Neural-network predictions for possibly hypothetical materials (not simulated directly):

crystal	theory	remark	Young's modulus (Y) [GPa]
amorphous B44N35C21 at 3.137 g/cm³	ML-r2SCAN+rVV10	a learned potential made the glass	571
a-(In2O3)0.739(HfO2)0.261	ML-r2SCAN+rVV10	a learned potential made the glass	113